ML estimates for possibly hypothetical materials:

Within ML-r²SCAN, NiPdIn6 (space group P4/mmm) is found to have a shear modulus of 23.6 GPa.